# Approximate values from a learned model for possibly hypothetical materials (not first-principles results)

| compound | symmetry | method | E$_{form}$ (SOC) [eV atom⁻¹] |
|---|---|---|---|
| Hf$_{3}$Ag$_{10}$Mo$_{18}$Rh$_{5}$ | P6$_{3}$/m | ML-r2SCAN meta-GGA | 0.00 |